* La6MoO12 (space group R-3, rhombohedral), vacancy on the La sublattice (VLa), at the chemical potential limit most favorable to the defect: ML-r2SCAN with HSE06 band edges (remark: further charges may be stable) defect formation energy with EF halfway between the VBM and CBM 3.41 eV
* MnSiTe3 (space group R-3, rhombohedral): ML-r²SCAN ωp 1.85 eV
* NaPO2NH(10-11) surface (space group R-3, rhombohedral), from the bulk band edges: ML-HSE valence band maximum below the vacuum level 7.49 eV
* amorphous B48Mg45Zr7 oxide: ML-r²SCAN (remark: a learned potential made the glass) static dielectric constant 7.9
* SrAu2O4 (space group I4_1/a, tetragonal): ML-r2SCAN+rVV10 E_form -1.25 eV/atom
* MgSnAs2 (space group P-4m2): ML-r²SCAN predicted VBM–CBM gap 0.55 eV
* Ba0.5Sr0.5Ti0.5Ge0.5O3/KNbO3 interface on SrTiO3(001): an ML model of a dielectric-dependent hybrid + SOC (remark: this method failed a lab check) conduction band lineup (second layer measured from the first layer) -1.79 eV
* Au2Zn3 (space group P-3m1, trigonal): ML-r²SCAN ωp 7.72 eV
* AgLi2Al3Sb2Te2I2 (space group Pmc2_1, orthorhombic): ML-r²SCAN electronic contribution to the dielectric constant from r2SCAN 6.15
* β-Al0.75Ga1.25O3/β-AlIn0.5Ga0.5O3 interface on β-AlGaO3(001): an ML model of a dielectric-dependent hybrid + SOC (remark: this method failed a lab check) conduction band lineup (second layer measured from the first layer) -0.66 eV
* AlIrSb6 (space group C2/m): ML-r²SCAN modulus of rigidity 46.1 GPa
* Sn(100)/RuSi(110) stack: ML-r2SCAN+rVV10 (remark: this method failed a lab check) ideal work of separation 1.75 J m⁻²
* LiZr2Cu3S6 (space group P4_2/mmc, tetragonal): ML-r2SCAN+rVV10 E_form -1.18 eV/atom
* La2Pd2Cd3 (space group C2/m, monoclinic): ML-r²SCAN modulus of rigidity 24.6 GPa
* Ba2Ra7Bi3Te2Pt3(311) surface (space group Cm, monoclinic): ML-r²SCAN surface energy per unit area 0.44 J m⁻²
* BaIn3AgGe2Au11 (space group P4/mmm, tetragonal): ML-r²SCAN modulus of rigidity 17.6 GPa